Estimated by a model fitted to DFT

Task: estimate the ML-predicted r²SCAN result for O_i diffusion in diamond-cubic carbon in Fd-3m (charge state +2).
Answer: migration barrier 3.85 eV

Task: estimate the ML-predicted HSE06 result for Cu at the Ca position paired with Al at the Ca position in fluorite calcium fluoride.
Answer: binding energy of the complex (Al_Ca^• + Cu_Ca^× → (Al_Ca-Cu_Ca)^•, positive = bound) 0.45 eV

Q: What does ML-predicted HSE06 give for P_i diffusion in orthorhombic disilicon dinitride oxide in Cmc2_1 (charge state 0)?
A: The migration barrier is 1.03 eV.

Q: What does ML-predicted HSE06 give for an O interstitial paired with I at the O position in quartz (silica) in P3_221 (remark: shallow levels aren't counted)?
A: The E(3+/2+) - E_VBM is 0.01 eV.

Task: estimate the ML-r²SCAN result for Ti migration by the vacancy mechanism in BAs in F-43m (zinc-blende, on B's site, paired with a vacancy of B, charge -2).
Answer: migration barrier 3.7 eV

Q: What does ML-estimated HSE06 give for Mo at the Ga position paired with Hf at the Ga position in zincblende gallium arsenide (remark: shallow levels aren't counted)?
A: The E(2+/+) - E_VBM is 0.49 eV.

Q: What does ML-HSE06 give for Ta at the La position paired with K at the La position in A-type lanthana?
A: The binding energy of the complex (K_La^× + Ta_La^•• → (K_La-Ta_La)^••, positive = bound) is 0.66 eV.

Task: estimate the ML-predicted HSE06 result for the F interstitial paired with Mg at the In position in zincblende indium phosphide (remark: shallow levels aren't counted).
Answer: E(0/2-) - E_VBM 0.8 eV